Machine-learning estimates, not calculations

ML-predicted HSE06 predicts that S on the As site neighboring Cu in an interstitial position in gallium arsenide (GaAs) has an E$_b$ for Fermi level in the middle of the gap (isolated defects minus complex) of -0.3 eV. ML-estimated HSE06 predicts that Be on the Zn site neighboring In on the Zn site in zinc oxide (ZnO) has an E$_b$ for neutral defects (isolated defects minus complex) of 0.09 eV.